A machine-learned model estimated all of the following values to approximate the stated functional; they are not calculations or measurements. Some random noise has been added.

Turning to a pair of adjacent defects in SiGe (F-43m) comprising one Pt atom in place of a host Ge atom and substitutional Au on the Si site, the surrogate HSE06 neutral complex binding energy amounts to 0.2 eV.
With surrogate HSE06, the pair binding energy (energy of the isolated neutral defects minus that of the neutral pair) for the W-on-Ge substitution in the first coordination shell of the B-on-Ge substitution in SiGe is 0.12 eV.
The surrogate HSE06 value of the interstitial detachment energy (cost of moving the added interstitial far from the cluster, all species neutral) for a single Zr interstitial added to a monovacancy with four Te substituted in its first shell in silicon is 0.4 eV.
The surrogate HSE06 overall binding energy for a vacant site bordered by three Sb and one Mg in substitutional positions in silicon (remark: all defects neutral) is about 6.84 eV.
Surrogate HSE06 predicts the defect-pair binding energy (all species neutral, positive for attraction) for an interstitial Ru atom immediately neighbouring the Al_Si substitutional defect in SiGe, ordered as zinc blende (the real alloy is random) to be 1.7 eV.
Note that the surrogate HSE06 binding energy (drop in energy from two distant neutral defects to one neutral pair) for a pair of adjacent defects in Ge comprising As on the Ge sublattice and Y occupying one Ge site is 2.0 eV.
For the Pt interstitial held at a single GaV defect in Ge (remark: all defects neutral), we find the surrogate HSE06 interstitial-to-cluster binding energy to be about 3.94 eV.
The surrogate HSE06 value of the pair binding strength (energy by which the neutral pair lies below its separate neutral constituents) for a complex of Au at an interstitial site and Ru substituting for Si at nearest-neighbour separation in silicon is about 2.4 eV.
Evaluating the trapping energy (energy released when the neutral cluster binds one more neutral interstitial) for interstitial B held at a vacancy decorated with four C on adjacent substitutional sites in germanium with surrogate HSE06 gives 3.98 eV.
Here the interstitial binding energy (relative to the existing neutral cluster and a distant neutral interstitial, positive if bound) for one H atom in an interstitial position added to a single PV defect in Si is given by surrogate HSE06 as 2.7 eV.
In surrogate HSE06, the defect binding energy (pair and separate parts all uncharged, positive means bound) associated with a defect pair in SiGe with the In_Si substitutional defect next to the Cr interstitial is 1.1 eV.
The surrogate HSE06 functional places the pairing energy (isolated neutral defects minus neutral pair, positive if bound) for an interstitial Pd atom and Ag on the Ge sublattice on neighbouring sites in Ge at 1.4 eV.
What does surrogate HSE06 give for the binding energy (drop in energy from two distant neutral defects to one neutral pair) of an interstitial B atom directly beside an extra Ni atom between lattice sites in SiGe (F-43m)? 1.7 eV.
The short answer is that the surrogate HSE06 complex binding energy (sum of the two neutral formation energies minus that of the neutral pair) for Si with the Cr_i defect sitting right next to an interstitial Ag atom is 1.0 eV.
The table lists the surrogate HSE06 interstitial binding energy (relative to the existing neutral cluster and a distant neutral interstitial, positive if bound) for Si (Fd-3m) containing a single Sc interstitial attached to the dopant-decorated vacancy B2V as 4.17 eV.
For a vacant site bordered by two In in substitutional positions in silicon after capturing the Cr interstitial (remark: all defects neutral), the interstitial-to-cluster binding energy at the surrogate HSE06 level of theory is 1.6 eV.
[surrogate HSE06] The cluster binding energy (isolated neutral vacancy and dopants minus the neutral cluster) for a dopant-vacancy complex of composition TeS2V in Si (Fd-3m) is 8.2 eV.
